Calculated results with some random noise added

4H-SiC, B on C's site next to interstitial H | approximate HSE06 (remark: at or just beyond a band edge in HSE06) | ε(+1/0) above the valence band maximum 0.46 eV
o-HfO2 in Pca21, vacancy on the Hf site paired with an extra, interstitial H atom | approximate HSE06 (remark: the host may rearrange around v_Hf–H_i(+2); a lower state of v_Hf–H_i(+2) may be missing; the host may rearrange around v_Hf–H_i(+1)) | energy of the +2/+1 transition above the valence band top 0.38 eV